Crystal & Space group & Functional & Bulk modulus [GPa] \\
\hline
Hf10Nb6C15 & Im-3m & ML-PBEsol & 267 \\
Cr2MnGaN & Pmm2 & ML-r2SCAN & 116 \\